Every entry in this file is a machine-learned estimate of what the listed functional would return, not a calculated or measured result. Some random noise has been added.

We report the surrogate HSE06 binding energy for the Sb-on-Ge substitution as a nearest neighbour of the Mg-on-Si substitution in SiGe, ordered as zinc blende (the real alloy is random) (remark: all defects neutral) as 2.0 eV.
This section concerns the complex formed when one Cr atom in an interstitial position joins a vacancy with one C on neighbouring lattice sites in silicon, whose attachment energy (one extra neutral interstitial joining a neutral cluster, positive if bound) in surrogate HSE06 is 4.0 eV.
In the surrogate HSE06 description of the Sb2V complex in germanium after capturing interstitial Na (remark: all defects neutral), the binding energy of the added interstitial is 1.4 eV.
For the Zn-on-Si substitution directly beside substitutional Ni on the Si site in SiGe, the neutral-state binding energy expected from surrogate HSE06 is about 0.4 eV.
When the Mg_Ge substitutional defect directly beside a single C interstitial in Ge is treated with surrogate HSE06, the defect-pair binding energy (all species neutral, positive for attraction) is 1.79 eV.
Surrogate HSE06 puts the neutral-pair binding energy (positive when the pair is more stable than its separate neutral parts) for germanium with a single N interstitial sitting right next to Fe occupying one Ge site at about 2.1 eV.
Density functional theory with surrogate HSE06 puts the pair stabilization energy (energy saved by combining two neutral defects into a neutral complex) for Pd at an interstitial site directly beside an interstitial S atom in silicon at 0.6 eV.
Applied to a defect pair in SiGe, ordered as zinc blende (the real alloy is random) with the Mn_Ge substitutional defect next to the Cd-on-Ge substitution (remark: all defects neutral), surrogate HSE06 gives the defect-pair binding energy as about 0.60 eV.
For reference, the surrogate HSE06 defect-pair binding energy for S on the Si sublattice directly beside the In-on-Si substitution in silicon (remark: all defects neutral) is 2.3 eV.
Method: surrogate HSE06; property: neutral complex binding energy; structure: As substituting for Si and a single Ru atom replacing Ge side by side in SiGe, ordered as zinc blende (the real alloy is random); value: about 1.5 eV.
For the Cr interstitial and the Se-on-Ge substitution in adjacent positions in the germanium lattice (remark: all defects neutral), the surrogate HSE06 binding energy is 0.91 eV.
Note on O substituting for Si immediately neighbouring a single Ni interstitial in SiGe: pair binding energy (neutral charge states, negative if unbound) with surrogate HSE06 is 1.31 eV.
Q: What is the surrogate HSE06 binding energy (energy released when two neutral defects form a neutral pair) for the nearest-neighbour pair of Zr at a site normally held by Si and one Au atom in an interstitial position in SiGe, ordered as zinc blende (the real alloy is random)? A: about 2.4 eV.
